Surrogate-model predictions

| formula | functional | remark | separation work [J/m²] |
|---|---|---|---|
| Fe(100) on top of InS(100) | ML-r2SCAN+rVV10 | this method failed a lab check: work of separation | 2.14 |
| F-43m BeSe(111)A on P63/mmc BN(0001) | ML-r2SCAN+rVV10 | - | 0.36 |
| R-3m NaScO2(10-11) on P63mc GaN(10-10) | ML-r2SCAN+rVV10 | - | 1.94 |
| Fm-3m Ni(111) on Fm-3m PbTe(111) | ML-r2SCAN+rVV10 | this method failed a lab check: work of separation | 1.73 |